Approximate values from a learned model for known or invented materials:

Ti₄SbSe₃(100) surface [I4/mmm] / ML-r2SCAN+rVV10 / γ_surf 0.62 J m-2
K₂GeSe₃ [P1̄], Br dopant on a Se site (Br(Se)) / ML-DFT-HSE06 (remark: further charges may be stable) / donor level (0/1+) above Ev 1.56 eV
ZrNi deposited on ZnS (001) / ML-DFT-r2SCAN / interfacial energy -0.49 J m-2
RbYGeS₄(101) surface [P2₁/m] / an ML model of the study of adsorption in HSE06+D4 (starting from r2SCAN+rVV10's structures) / H adsorption energy (HSE06+D4) 1.05 eV
Co₄Ni₇Ir [P1̄] / ML-DFT-r2SCAN / plasma frequency 4.87 eV
Al3La on amorphous Al2O3 with 7 O/nm² between them / ML-DFT-r2SCAN (remark: a learned potential made the glass; this method failed a lab check) / effective work function (EWF) 3.40 eV
TmTi2Pd9 [P4/mmm], (001) surface / an ML model of the study of adsorption in HSE06+D4 (starting from r2SCAN's structures) / F adsorption energy (HSE06+D4) -1.59 eV
Pa3̄ PtP₂ (110) grown on Fd3̄m Si (110) / ML-r2SCAN+rVV10 with HSE06 band edges / valence-band offset (PtP₂ minus Si) -0.33 eV
amorphous 87.6TeO₂–12.4Nb₂O₅ (mol%) / ML-DFT-r2SCAN (remark: a learned potential made the glass) / zero-frequency dielectric constant 26.1
RbGa₄O(OH)₃F₈ [P1] / ML-DFT-HSE06 / estimated bandgap 5.41 eV
Rb₂LiAsO₄ [Cmc2₁] / ML-DFT-r2SCAN (remark: without LO-TO splitting) / ω_max(Γ) 856 1/cm
Rh2Te [Pnma] / ML-DFT-r2SCAN / estimated bandgap 0.00 eV
V3S5 [P1] / ML-r2SCAN+U (remark: without LO-TO splitting) / ω_max(Γ) 425 1/cm
SrPt₄P₆ [C2/c] / ML-DFT-r2SCAN / estimated bandgap 0.50 eV
Ti₃Rh₅ deposited on BP (110) / ML-DFT-r2SCAN / interfacial energy 1.41 J m-2
P4̄m2 AlGaAs₂ (100) [zincblende (110)] grown on Fm3̄m SnTe (100) / ML-r2SCAN+rVV10 with HSE06 band edges / valence-band offset (AlGaAs₂ minus SnTe) -0.81 eV
Co₂AgGe(110) surface [Fm3̄m] / ML-DFT-r2SCAN / γ_surf 1.09 J m-2
ThGa4C4 [I4/m] / ML-r2SCANh / estimated bandgap 0.43 eV
Sc₇SbSe₁₇S [Pnma] / ML-r2SCAN+rVV10 / E_f -1.37 eV per atom
ordered Rb₀.₅Li₀.₅F [C2/c] / ML-r2SCAN+rVV10 / bulk modulus B0 36.5 GPa
crystalline HfN in contact with amorphous HfO₂ / ML-DFT-r2SCAN (remark: a learned potential made the glass; this method failed a lab check) / effective work function (EWF) 3.55 eV
Ru₂B₃ deposited on Si (001), with interfacial C / ML-r2SCAN with HSE06 band edges (remark: this method failed a lab check) / Schottky barrier to the conduction band 0.56 eV
La6VTi2 [P-62m] / ML-DFT-r2SCAN / bulk modulus B0 34.6 GPa
manganese gallium oxide [R3̄] / ML-r2SCAN+U / estimated bandgap 1.93 eV
B₈Sb₆AsN [I4̄2m] / ML-r2SCAN+rVV10 / bulk modulus B0 115 GPa
P63cm YInO3(11-20) on Fm-3m CeO2(111) / ML-r2SCAN+rVV10 (remark: this method failed a lab check) / W_sep 1.49 J m-2
Ir₂MoBC₃ [P4/mmm] / ML-DFT-PBEsol / G 186 GPa
BiIrO3 [Fd-3m] / ML-r2SCAN+rVV10 / bulk modulus B0 202 GPa
ZnSe₀.₈₇₅S₀.₁₂₅/MgSe₀.₈₇₅S₀.₁₂₅ interface, (001) orientation, at the in-plane lattice constant of GaP / ML-HSE06 with spin–orbit coupling (remark: this method failed a lab check) / conduction-band offset (MgS₀.₁₂₅Se₀.₈₇₅ minus ZnS₀.₁₂₅Se₀.₈₇₅) 0.03 eV
Zn0.625Mg0.375S0.9375Te0.0625/Si0.875Sn0.125 on Ge(110) / ML-HSE06 with spin–orbit coupling (remark: this method failed a lab check) / conduction-band offset (Si₀.₈₇₅Sn₀.₁₂₅ minus Zn₀.₆₂₅Mg₀.₃₇₅S₀.₉₃₇₅Te₀.₀₆₂₅) -0.36 eV
Zn0.5625Mg0.4375S/CdS on Ge(110) / ML-HSE06 with spin–orbit coupling (remark: this method failed a lab check) / conduction-band offset (CdS minus Zn₀.₅₆₂₅Mg₀.₄₃₇₅S) -0.99 eV
Mn₇CuGe₄Pd₁₂ [R3m] / ML-DFT-r2SCAN / E_f -0.43 eV per atom